Estimated by a model fitted to DFT

compound	functional	remark	ideal work of separation [J/m^2]
I4/m Hf5Te4(110) on Pm-3m PdCu3(100)	ML-estimated r2SCAN+rVV10	-	2.15
P63/mmc Ta4AlC3(0001) on Fm-3m NaCl(100)	ML-estimated r2SCAN+rVV10	this method failed a lab check: work of separation	0.34
NiB (111) deposited on BaF$_{2}$ (111)	ML-estimated r2SCAN+rVV10	this method failed a lab check: work of separation	0.6
CdSnAs$_{2}$ (110) deposited on NdSe$_{2}$ (100)	ML-estimated r2SCAN+rVV10	-	0.55